Values estimated by a neural network for materials that may not exist (not calculations).

## La8SnP3Te4 in No. 166
ML-r2SCAN+rVV10 results
plasma frequency: 3.1 eV

## Sc3Si5 in No. 43
ML-r2SCAN meta-GGA results
plasma frequency: 2.9 eV

## Pd4S5 in R3m
ML-r2SCAN+rVV10, from the Fermi surface results
mean plasma frequency: 2.5 eV

## Al2Fe3Ni2Ag2Ge5 in P-4m2
ML-r2SCAN meta-GGA results
plasma frequency: 2.6 eV

## CaY2Ga9 in No. 123
ML-r2SCAN, from the Fermi surface results
mean plasma frequency: 6.4 eV

## La4Co2Si4Sn8Ru3 in No. 4
ML-r2SCAN meta-GGA results
plasma frequency: 2.1 eV

## Mn3FeRh6 in No. 8
ML-r2SCAN meta-GGA results
plasma frequency: 2.8 eV

## SnGa4 in No. 69
ML-r2SCAN meta-GGA results
plasma frequency: 9.5 eV

## LaYGaGePd5 in No. 99
ML-r2SCAN meta-GGA results
plasma frequency: 4.2 eV

## ScGa3 in No. 221
ML-r2SCAN meta-GGA results
plasma frequency: 7.2 eV

## BaPt4As2 in No. 65
ML-r2SCAN meta-GGA results
plasma frequency: 4.0 eV

## ScNi2B4 in No. 71
ML-r2SCAN, from the Fermi surface results
mean plasma frequency: 3.8 eV

## SrZn2In6 in No. 123
ML-r2SCAN meta-GGA results
plasma frequency: 6.5 eV

## PtP in No. 2
ML-r2SCAN meta-GGA results
plasma frequency: 2.2 eV

## Mg2Au4Ga3Ge in P-4m2
ML-r2SCAN meta-GGA results
plasma frequency: 5.8 eV

## La2VRh in No. 28
ML-r2SCAN meta-GGA results
plasma frequency: 2.0 eV